Estimates, from a fitted model

For each compound: ML-estimated modulus of compression [GPa]; ML-estimated coefficient of thermal conductivity [W/(m K)]; ML-estimated average volume per atom [Å³]; ML-estimated formation enthalpy per atom [eV/at.]
Na2CuSO5, 52, 2.7, 12.23, -1.73
nickel cobalt phosphide (Ni1.77Co0.23P), 190, 10, 11.25, -0.53
Ca0.9Sr0.1NiSi2O6, 120, 4.6, 10.93, -2.90
O5N6, 6.7, 2.9, 14.11, 0.20
RbI3 (rubidium triiodide), 6.3, 0.46, 45.6, -0.86
Ce3P5O12 [I-43m], 60, 2.7, 15.23, -2.81
Mn-Ru compound MnRu2 [Fd-3m], 220, 23, 13.59, -0.02
La2Ge4N6C, 110, 4.2, 14.54, -0.65